Rough figures, taken from calculations and perturbed at random

Task: estimate the approximate HSE06 result for substitutional O on the N site in the first coordination shell of Mg substituting for B in BN in F-43m (remark: at or just beyond a band edge in HSE06).
Answer: location of ε(0/-2) above the valence band edge 5.95 eV

Q: What does approximate HSE06 give for a vacancy on the O sublattice as a nearest neighbour of the O monovacancy in ferroelectric orthorhombic HfO2?
A: The binding energy (positive if they attract) (v_O(-2) + v_O(-2) → v_O–v_O(-4)) is 0.52 eV.